{"compound": "Ba3HfV2O9", "space_group": "No. 5", "system": "at 300 K", "method": "ML-r2SCAN+U", "isotopically pure lattice thermal conductivity [W/(m K)]": 5.4}
{"compound": "Tl3InC12O12F18", "space_group": "P-3", "method": "ML-r2SCAN meta-GGA", "hole mass [m_e]": 13.1}
{"compound": "Cs4La3BiSe8", "space_group": "R-3m", "method": "ML-r2SCAN+rVV10", "estimated band gap [eV]": 2.53}
{"compound": "Pd (111) on KCl (001) (rock salt structure)", "method": "ML-r2SCAN+rVV10 with HSE06 band edges", "electron barrier [eV]": 3.11}
{"compound": "Ce2Hf3Al3N8", "space_group": "No. 148", "method": "ML-r2SCAN meta-GGA", "plasma frequency [eV]": 2.01}
{"compound": "amorphous Ge34Bi4S35Se27", "method": "ML-r2SCAN+D3", "remark": "a learned potential made the glass", "estimated gap without tail states [eV]": 1.86}
{"compound": "Sn2SbTe3Rh5", "space_group": "No. 4", "method": "ML-r2SCAN meta-GGA", "resistivity at 300 K [μΩ cm]": 46.4}
{"compound": "YIn(PO4)2", "space_group": "No. 119", "method": "ML-r2SCAN+rVV10", "shear modulus [GPa]": 68}